orthorhombic LaRh(010) on a triclinic HZO(101) [baddeleyite (-101)] substrate by ML-r2SCAN+rVV10 → shortest interatomic distance across the interface 2.36 Å
MoH6C9N3 (space group P21/m) by ML-r2SCAN+rVV10 shifted to the HSE06 gap → V_d 9.5
intermetallic BaAg4Cd (space group Cmmm) by ML-r2SCAN → Fermi-level DOS including spin-orbit effects 0.414 per eV per atom
Pcca BiGaO3(001) on Fm-3m AgBr(111) by ML-r2SCAN+rVV10 → interfacial dipole shift -0.53 eV